Machine-learning estimates, not calculations

When the rhombohedral NaHoS<sub>2</sub> (10-14)/tetragonal PbClF (001) interface is calculated with ML-predicted r²SCAN+rVV10, the work of separation is 0.66 J/m².
When the cubic Nb<sub>3</sub>Au (100)/rhombohedral Al<sub>2</sub>O<sub>3</sub> (11-23) interface is calculated with ML-predicted r²SCAN+rVV10 (remark: this method failed a lab check: work of separation), the work of separation is 2.33 J/m².